Estimated by a model fitted to DFT

With ML-predicted r2SCAN+rVV10, we obtain for the Cr(110)/SnO$_{2}$(110) interface (remark: this method failed a lab check: a work of adhesion's change between two substrates) an ideal work of separation of 2.86 J m⁻². Calculations on an orthorhombic Cr$_{3}$C$_{2}$(101)/zircon-type TaBO$_{4}$(110) junction with ML-predicted r2SCAN+rVV10 (remark: this method failed a lab check: work of separation) yield an ideal work of separation of 1.79 J m⁻². With ML-predicted r2SCAN+rVV10, we obtain for a rhombohedral Ti$_{2}$O$_{3}$(11$\bar{2}$0)/cubic CaTe(100) junction (remark: this method failed a lab check: work of separation) an ideal work of separation of 1.06 J m⁻². Calculations on a L-Mg$_{2}$NF(001)/cubic CsPbBr$_{3}$(100) junction with ML-predicted r2SCAN+rVV10 yield an ideal work of separation of 0.69 J m⁻². Calculations on a pyrochlore Bi$_{2}$Ru$_{2}$O$_{7}$(111)/cubic V$_{3}$Sb(111) junction with ML-predicted r2SCAN+rVV10 yield an ideal work of separation of 4.52 J m⁻². With ML-predicted r2SCAN+rVV10, we obtain for Cmcm LaRh(010) on Fm-3m Mg2Sn(110) (remark: this method failed a lab check: work of separation) an ideal work of separation of 1.4 J m⁻². Calculations on an orthorhombic VB(001)/orthorhombic LaRh(111) junction with ML-predicted r2SCAN+rVV10 yield an ideal work of separation of 3.26 J m⁻². Calculations on a cubic Pd$_{3}$Sn(111)/trigonal BaMg$_{2}$P$_{2}$(0001) junction with ML-predicted r2SCAN+rVV10 (remark: this method failed a lab check: work of separation) yield an ideal work of separation of 1.46 J m⁻². Calculations on a cubic CoSi(110)/fcc Rh(110) junction with ML-predicted r2SCAN+rVV10 yield an ideal work of separation of 4.71 J m⁻². Calculations on a cubic CoSi$_{2}$(110)/cubic LaRu$_{2}$(100) junction with ML-predicted r2SCAN+rVV10 yield an ideal work of separation of 3.55 J m⁻². Calculations on a fcc Rh(100)/hexagonal NbN(10$\bar{1}$0) junction with ML-predicted r2SCAN+rVV10 yield an ideal work of separation of 3.23 J m⁻². With ML-predicted r2SCAN+rVV10, we obtain for a bcc Ra(100)/orthorhombic SrCO$_{3}$(101) junction (remark: this method failed a lab check: work of separation) an ideal work of separation of 0.6 J m⁻². With ML-predicted r2SCAN+rVV10, we obtain for a cubic BaO(100)/rhombohedral MgB$_{9}$N(0001) junction an ideal work of separation of 0.89 J m⁻². Calculations on an α-Ti$_{3}$SiC$_{2}$(0001)/cubic PrB$_{6}$(111) junction with ML-predicted r2SCAN+rVV10 yield an ideal work of separation of 3.83 J m⁻². With ML-predicted r2SCAN+rVV10, we obtain for a hcp Os(0001)/cubic Cs$_{2}$PbCl$_{6}$(111) junction (remark: this method failed a lab check: work of separation) an ideal work of separation of 1.56 J m⁻². Calculations on F-43m CuI(110) on Pnnm FeSe2(101) with ML-predicted r2SCAN+rVV10 yield an ideal work of separation of 0.32 J m⁻². With ML-predicted r2SCAN+rVV10, we obtain for the Be(0001)/SnO$_{2}$(100) interface (remark: this method failed a lab check: a work of adhesion's change between two substrates) an ideal work of separation of 3.05 J m⁻². Calculations on a hexagonal Ru(10$\bar{1}$1)/cubic FeCo(110) junction with ML-predicted r2SCAN+rVV10 yield an ideal work of separation of 5 J m⁻². Calculations on an orthorhombic VB(010)/hexagonal CdSe(0001)B junction with ML-predicted r2SCAN+rVV10 (remark: this method failed a lab check: work of separation) yield an ideal work of separation of 2.39 J m⁻². Calculations on a monoclinic ScTaO$_{4}$(010)/cubic CaTe(100) junction with ML-predicted r2SCAN+rVV10 yield an ideal work of separation of 0.69 J m⁻². Calculations on I4/mcm RbN3(001) on P-4m2 CdZnTe2(112) [zincblende (110)] with ML-predicted r2SCAN+rVV10 yield an ideal work of separation of 0.46 J m⁻². With ML-predicted r2SCAN+rVV10, we obtain for a Pu2C3-type Y$_{2}$C$_{3}$(100)/chalcopyrite MgGeP$_{2}$(001) junction (remark: this method failed a lab check: work of separation) an ideal work of separation of 2.39 J m⁻². With ML-predicted r2SCAN+rVV10, we obtain for a cubic Li$_{3}$Sb(111)/antifluorite K$_{2}$S(111) junction an ideal work of separation of 0.47 J m⁻². Calculations on a zircon-type HfSiO$_{4}$(110)/monoclinic V$_{2}$O$_{5}$(001) junction with ML-predicted r2SCAN+rVV10 yield an ideal work of separation of 0.29 J m⁻².